Properties predicted by machine learning for real and hypothetical materials (not first-principles results)

Within ML-RPBE, the (111) surface of MnMgAl2 in P4/mmm is found to have a RPBE adsorption energy of N of -0.61 eV.
The (001) surface of Co9Ga8Sb2 in I4/mmm was studied in ML-RPBE, where its RPBE adsorption energy of Cl equals 0.36 eV.